Machine-learning estimates, not calculations

a SnSe(100) [Pnma]/Fe3Al2Si3(001) [P-1] stack was studied in estimated r2SCAN+rVV10, where its separation work equals 1.55 J m⁻².

Within estimated r2SCAN+rVV10, a Pd3Sn(110) [Pm-3m]/NdCd(110) [Pm-3m] stack is found to have a separation work of 3.54 J m⁻².

Within estimated r2SCAN+rVV10, a ScAs(100) [Fm-3m]/Mo(111) [Im-3m] stack is found to have a separation work of 2.5 J m⁻².

polar orthorhombic hafnia-structured HfO2(100) covered by K(110) was studied in estimated r2SCAN+rVV10 (remark: this method failed a lab check: a work of adhesion's change between two substrates), where its ideal work of separation (W_sep) equals 0.82 J m⁻².

a Ho(0001) [P6_3/mmc]/NaScO2(10-14) [R-3m] stack was studied in estimated r2SCAN+rVV10 (remark: this method failed a lab check: work of separation), where its separation work equals 1.21 J m⁻².

I4/mmm WSi2(101) on P-1 In4Sn3O12(001) was studied in estimated r2SCAN+rVV10 (remark: this method failed a lab check: work of separation), where its separation work equals 2.76 J m⁻².

Within estimated r2SCAN+rVV10, a Tc(10-10) [P6_3/mmc]/MoSi2(101) [I4/mmm] stack is found to have a separation work of 4.95 J m⁻².

a NbB(001) [Cmcm]/CaAg(010) [Cmcm] stack was studied in estimated r2SCAN+rVV10, where its separation work equals 1.93 J m⁻².

a SrMg2As2(10-11) [P-3m1]/Sr2TiO4(110) [I4/mmm] stack was studied in estimated r2SCAN+rVV10, where its separation work equals 0.83 J m⁻².

P21/m Ta2Se3(10-1) on P-1 HfZrO4(101) [baddeleyite (-101)] was studied in estimated r2SCAN+rVV10 (remark: this method failed a lab check: work of separation), where its separation work equals 0.74 J m⁻².

a Ti2AlN(0001) [P6_3/mmc]/AlAs(111)A [F-43m] stack was studied in estimated r2SCAN+rVV10 (remark: this method failed a lab check: work of separation), where its separation work equals 2.95 J m⁻².

a ScB12(110) [Fm-3m]/RbDyO2(10-14) [R-3m] stack was studied in estimated r2SCAN+rVV10 (remark: this method failed a lab check: work of separation), where its separation work equals 1.73 J m⁻².

Within estimated r2SCAN+rVV10, a PtSe2(0001) [P-3m1]/PdF4(110) [Fdd2] stack (remark: this method failed a lab check: work of separation) is found to have a separation work of 0.66 J m⁻².

a Cu3Al(001) [Pmmn]/Rb2PtC2(10-10) [P-3m1] stack was studied in estimated r2SCAN+rVV10 (remark: this method failed a lab check: work of separation), where its separation work equals 0.52 J m⁻².

a Ni3Sn4(001) [C2/m]/La2O2Se(0001) [P-3m1] stack was studied in estimated r2SCAN+rVV10 (remark: this method failed a lab check: work of separation), where its separation work equals 0.77 J m⁻².

Within estimated r2SCAN+rVV10, C2/m Nb2Se(001) on Pm-3m ScPt(110) is found to have a separation work of 1.62 J m⁻².